Properties predicted by machine learning (not simulated directly)

orthorhombic HgPd$_{4}$Te$_{3}$ [Imm2, orthorhombic] was studied in ML-DFT-r2SCAN, where its estimated band gap equals 0.00 eV.